Crystal & Space group & System & Theory & Remark & Result \\
\hline
K₂LaPuO₆ & Fm3̄m, #225 & (211) slab & ML-r2SCAN+U & - & ionization energy 4.86 eV \\
VBeSi & P6₃/mmc, #194 & (101̄4) slab & ML-r2SCAN & - & surface energy 1.55 J/m² \\
InGaAs (In fraction 0.625)/In₀.₅₆₂₅Ga₀.₄₃₇₅As₀.₉₃₇₅Sb₀.₀₆₂₅ (substrate: InAs(001)) & - & - & ML-HSE06+SOC & this method failed a lab check & hole barrier from the first layer into the second -0.06 eV \\
platinum(001) coating on orthorhombic perovskite-structured yttrium orthoaluminate (100) & - & - & ML-r2SCAN+rVV10 with HSE06 band edges & - & electron barrier 4.04 eV \\
ZnSe0.0625Te0.9375/In0.125Al0.8125Ga0.0625As on GaAs0.1875Sb0.8125(110) & - & - & ML-HSE06+SOC & this method failed a lab check & electron barrier from the first layer into the second -0.64 eV \\
a-Si-B-Al-O-N (cation ratio Si:B:Al = 70:26:4, N/(N+O) = 0.06) & - & - & ML-r2SCAN & a learned potential made the glass & static dielectric constant 3.90 \\
SnMg₂GeC₂O₄F₁₂ & C2/m, #12 & - & ML-r2SCAN+rVV10 & - & bulk modulus 45.5 GPa \\
platinum(111) coating on V-terminated cubic perovskite-structured SrVO₃(001) & - & - & ML-r2SCAN+rVV10 & this method failed a lab check & work of separation 1.45 J/m² \\
lanthanum scandate/La₀.₅Y₀.₅Al₀.₂₅Sc₀.₇₅O₃ (substrate: BiInO₃(001)) & - & - & an ML model of a dielectric-dependent hybrid+SOC & this method failed a lab check & hole barrier from the first layer into the second -0.04 eV \\
a-Zr-Al-O-N (cation ratio Zr:Al = 50:50, N/(N+O) = 0.42) & - & - & ML-r2SCAN & a learned potential made the glass & static dielectric constant 19.0 \\
CuAl on a zinc sulfide (110) substrate & - & - & ML-r2SCAN with HSE06 band edges & this method failed a lab check & electron barrier 1.26 eV \\
ZnInBiO4 & R3m & - & ML-r2SCAN & - & mean linear thermal expansion at 300 K 6.1 ppm/K \\
BaMg(CO₃)₂ & C2/m, #12 & - & ML-r2SCAN & - & static dielectric constant 9.3 \\
CrIr & Pmma, #51 & - & ML-r2SCAN & - & phonon-limited resistivity at 300 K 20.5 μΩ cm \\
a-TiYOx (Ti:Y = 78:22) & - & - & ML-r2SCAN+rVV10 & a learned potential made the glass & formation energy -3.46 eV/atom \\
K₂Na₄Ca₃Sn₃O₁₂ & I4̄m2, #119 & - & ML-r2SCAN+rVV10 & - & hole mass 3.5 m_e \\
Ca₃Zn₈Cd₃ & P4/mbm, #127 & - & ML-r2SCAN & - & shear modulus 23.4 GPa \\
amorphous Ni79Hf21 oxide & - & - & ML-r2SCAN with HSE06's shift & a learned potential made the glass; this method failed a lab check & predicted Tauc gap 4.28 eV \\
a-Hf₀.₆₇Al₀.₁₉Zr₀.₁₄Ox & - & - & ML-r2SCAN+rVV10 & a learned potential made the glass & Young's modulus 151 GPa \\
AgYW₂O₈ & C2/m, #12 & - & ML-HSE06 & - & static dielectric constant 15.6 \\
AlAsS₄ & Cmcm, #63 & - & ML-r2SCAN+rVV10 & - & electron effective mass 0.54 electron masses \\
Ti₃Hf₂PtC₄ & Amm2, #38 & (122) slab & ML-RPBE & - & adsorption energy of COOH by RPBE -1.63 eV \\
LiCa2Mg2AlN4 & C2/m & - & ML-r2SCANh & - & predicted band gap 3.59 eV \\
SnGeTe2 & Aea2 & - & ML-HSE06 & - & predicted band gap 0.29 eV \\